copper containing dissolved yttrium at 650 kelvin was studied in ML-r2SCAN, where its Gibbs free energy of grain boundary segregation equals -1.43 eV. Within ML-r2SCAN, the (100) MnSn surface in Pnma is found to have a specific surface energy of 0.83 J/m2. ordered Sr0.4Ca0.6 in P4/nbm was studied in ML-r2SCAN, where its modulus of rigidity (G) equals 7.3 GPa. a-SnO2–In2O3–Y2O3–ZrO2 (75.1 mol% SnO2, 8.1 mol% In2O3, 7.5 mol% Y2O3, 9.2 mol% ZrO2) was studied in ML-r2SCAN+rVV10 (remark: a learned potential made the glass), where its E equals 125 GPa. ordered Mg0.625Zn0.375 in I4/mcm was studied in ML-r2SCAN, where its intrinsic resistivity at 300 K equals 12.0 uOhm cm. Within ML-r2SCAN+rVV10, ordered Ba0.4Ca0.6Sn3Br8 in R-3m is found to have a modulus of rigidity (G) of 8.2 GPa. Within ML-r2SCAN, Cs2RbCeF6 in P21/c (at 300 K) is found to have a kL (no isotope scattering) of 0.61 W/m·K. Ir4GaGe3 in Pm was studied in ML-r2SCAN, where its E_form equals -0.33 eV atom⁻¹. Rb3Ga2Sb3 in Cmcm was studied in ML-r2SCAN+rVV10, where its mh* equals 0.59 m0. the (100) gallium fluoride surface in Im-3 was studied in ML-r2SCAN, where its ionization potential (IP) equals 10.04 eV. a Zr0.6Hf0.4O1.22N0.52 gate dielectric on GaN was studied in ML-r2SCAN with hybrid band edges (remark: a learned potential made the glass; this method failed a lab check), where its electron tunneling barrier equals 0.75 eV. NdBi2Se4Cl in P4/mmm was studied in ML-r2SCAN, where its Tr(κL)/3 of the isotopically pure material at room temperature (BTE, r2SCAN functional) equals 1.75 W/m·K. Ga7InAs8 in F-43m was studied in ML-r2SCAN, where its mh* equals 0.39 m0. bilayer AcAgP2S6 was studied in ML-r2SCAN+rVV10 (remark: this method failed a lab check), where its work of adhesion (Wad) equals 0.256 J/m2. Within ML-r2SCAN+U, the (51-2) C12H14CaN2O8 surface in C2/m is found to have a specific surface energy of 0.21 J/m2. Within ML-HSE06, ordered K2Si0.25Ge0.75Se3 in P-62m is found to have a predicted E_gap of 2.62 eV.